Machine-learning estimates, not calculations

According to surrogate r²SCAN+rVV10, P6/mmm NbAu2(10-11) on I-4 Zr3Te(110) has a work of separation of 3.75 J/m².

According to surrogate r²SCAN+rVV10, an Ag2F(10-10)/YSF(0001) stack (remark: this method failed a lab check: work of separation) has a work of separation of 0.78 J/m².

At the surrogate r²SCAN+rVV10 level, Al(111) on AlF3(10−10) (rhombohedral trifluoride structure) (remark: this method failed a lab check: a work of adhesion's change between two substrates) shows a work of separation of 0.29 J/m².

According to surrogate r²SCAN+rVV10, a LaSn3(110)/Cu(111) stack has a work of separation of 1.95 J/m².

According to surrogate r²SCAN+rVV10, a TiRu(111)/Ba2HfS4(101) stack (remark: this method failed a lab check: work of separation) has a work of separation of 2.35 J/m².

At the surrogate r²SCAN+rVV10 level, I41/amd ScVO4(110) on Cmc21 Si2N2O(010) shows a work of separation of 1.27 J/m².

At the surrogate r²SCAN+rVV10 level, Al(111) in contact with Ga-terminated Ti2GaC(0001) (remark: this method has passed no lab check, and failed one on pairs that react) shows a work of separation of 2.12 J/m².

At the surrogate r²SCAN+rVV10 level, a Ti3AlC(100)/YCu5(0001) stack shows a work of separation of 3.12 J/m².